Machine-learning estimates, not calculations

| formula | system | theory | Eb (positive means attraction) for Fermi energy at the valence band edge [eV] |
|---|---|---|---|
| θ-alumina | P_{O}-V_{Al} associate | surrogate HSE06 | 7.81 |